# Approximate values from a learned model (not first-principles results)

[ML-r²SCAN] HfTaZn₂Ir₂Rh₂ [R3̄m, No. 166]: bulk modulus B = 230 GPa
[ML-r2SCAN with HSE06 band edges] Cu₂HfTe₃ [C2/m, No. 12], fluorine dopant on a tellurium site, in the growth that favours it most (remark: further charges may be stable): formation energy ΔE_f with the Fermi level at the center of the bandgap = 1.9 eV
[ML-DD-r2SCANH with spin-orbit coupling] ZnAlPS [R3m, No. 160]: estimated band gap = 3.3 eV
[ML-r²SCAN] CaTa₁₀Co₅Sn₂Ru₁₈ [P1, No. 1]: bulk modulus B = 246 GPa